Surrogate-model predictions

monoclinic HfO2 (space group P21/c), titanium-tungsten pair (Ti_Hf–W_Hf) / estimated HSE06 hybrid DFT (remark: shallow levels aren't counted) / transition level above valence band (+1/0) 3.45 eV